A machine-learned model estimated all of the following values to approximate the stated functional; they are not calculations or measurements. Some random noise has been added.

Density functional theory with estimated r2SCAN+rVV10 puts the work of separation (relaxed, with the impurity staying on whichever surface gives the lower energy) for Y(0001) on MoB(112) (α-MoB structure) with H at 0.90 monolayer coverage between them (remark: this method has passed no lab check, and failed one on pairs that react) at 3.25 J/m2.
Estimated work of separation after relaxation for the interface between Cr(110) and VSi-ended A15-type V3Si(001) containing a sheet density of 1.1e15 N atoms per cm² (remark: this method has passed no lab check, and failed one on pairs that react) (estimated r2SCAN+rVV10): about 3.4 J/m².
The value we adopt for the estimated r2SCAN work of separation (relaxed, with the impurity staying on whichever surface gives the lower energy) of a layer of Cr(110) on a substrate of N-ended ε-TaN-type TaN(11-21) with 1.3e15 atoms/cm² of O sandwiched between them (remark: not checked against measurements) is about 1.2 J/m2.
According to estimated r2SCAN, the relaxed separation work (lower of the values for leaving the impurity on the film or on the substrate) for RuAl(110) on YF3(111) (β-YF3 structure) with 6.7 atoms/nm² of B where the two meet (remark: not checked against measurements) equals 0.6 J/m².
In this work, the relaxed work of adhesion for Ag(001)/CdF2(111) (fluorite structure) with 9.0e14 Cl atoms per square centimetre between film and substrate (remark: not checked against measurements) at the estimated r2SCAN level is 0.07 J/m².
For the work of adhesion (energy per area to part the interface into relaxed surfaces, leaving the impurity where the energy is lower) of Al(001) on polar orthorhombic hafnia-type ZrO2(100) with P at 1/2 monolayer coverage between them (remark: not checked against measurements), estimated r2SCAN yields 0.2 J/m2.
Applied to the Mo(110)-on-ZrN(110) (rock salt structure) interface carrying a sheet density of 4.5e14 P atoms per cm² (remark: not checked against measurements), estimated r2SCAN gives the work of adhesion (energy per area to part the interface into relaxed surfaces, leaving the impurity where the energy is lower) as 2.1 J/m2.
Applied to the Mo(110)-on-rhombohedral perovskite-type LaAlO3(10-14) interface carrying Cl at 7.4 atoms per nm² (remark: this method failed a lab check: a work of adhesion's change between two substrates), estimated r2SCAN+rVV10 gives the relaxed work of separation (impurity left on the energetically preferred surface) as 0.66 J/m2.
At the estimated r2SCAN level, the relaxed adhesion energy (work per area to split the interface, minimized over which surface keeps the impurity) for Ni(111) on LiTaO3(11-20) (lithium niobate structure) with C at a coverage of 1/3 ML trapped beneath the film (remark: not checked against measurements) is about 0.76 J/m².
For a system consisting of the interface between Mo(110) and ZrO2(101) (tetragonal zirconia structure) containing 5.9e14 S atoms per square centimetre (remark: this method failed a lab check: a work of adhesion's change between two substrates), the estimated r2SCAN+rVV10 relaxed separation work is 0.7 J/m2.
For Sn(100) bonded to Li3PO4(110) (lithiophosphate structure) with a sheet density of 9.5e14 Cr atoms per cm² in between (remark: this method failed a lab check: a work of adhesion's change between two substrates), the estimated r2SCAN+rVV10 relaxed adhesion energy (work per area to split the interface, minimized over which surface keeps the impurity) is 0.8 J/m2.
Turning to Sb(0001) deposited over 4.7e14 atoms/cm² of C on Ta2O5(100) (B-type pentoxide structure) (remark: this method failed a lab check: a work of adhesion's change between two substrates), the estimated r2SCAN+rVV10 relaxed work of adhesion amounts to 0.3 J/m2.
For reference, the estimated r2SCAN interfacial work of separation for Mo-ended Mo2B(001) (CuAl2 structure) coated with Sn(100), with 8.2 atoms of Mn per square nanometre at the boundary (remark: not checked against measurements) is 2.8 J/m².
